# Properties predicted by machine learning

Crystal & Space group & Theory & Energy of formation [eV/atom] \\
\hline
Cu2ZnSiTe3S & P1 & ML-r²SCAN+rVV10 & -0.30 \\